# A fitted model's guesses for real and hypothetical materials (not simulated directly)

Formula  Symmetry  Method  Optical dielectric constant
Rh2GeS5  C2/c  ML-HSE06  12
ScIrS3  Pbcm  ML-HSE06  10